cubic VAg (Pm-3m), Ag–V antisite pair, charge: 0 | ML-r2SCAN | ΔE for site exchange of a nearby atom pair: 0.62 eV
Pr4NbClO8 (Pnma) | ML-r2SCAN+rVV10 | effective mass of electrons: 2.8 m₀
orthorhombic K2NaInSb2 (Cmce), N at the Sb position (N_{Sb}) | ML-HSE06 (remark: further charges may be stable) | transition level ε(0/-) measured from the VBM: 1.20 eV
Rb2ThBr6 (Fm-3m) | ML-r2SCAN+rVV10 (remark: without LO-TO splitting) | ω_max(Γ): 196 cm-1
triclinic Sc4TaNbSb2O16(010) surface (P-1), from the bulk band edges | ML-HSE06 | VBM depth below vacuum: 8.39 eV
a-SiO2–LuV interface | ML-r2SCAN (remark: a learned potential made the glass; this method failed a lab check) | effective metal work function: 3.24 eV
orthorhombic La9Si2Ge4Mo2Ir (Pnma) | ML-r2SCAN | Drude plasma energy ħΩ_p: 1.15 eV
trigonal TlTa6Pb8 (P-3) | ML-r2SCAN | incompressibility: 59 GPa